Estimates for ideal, clean interfaces

{"compound": "trigonal SiTe₂ (0001) deposited on orthorhombic Cu₃Sn (001)", "method": "ML-predicted r²SCAN+rVV10", "ideal work of separation (W_sep) [J m⁻²]": 0.84}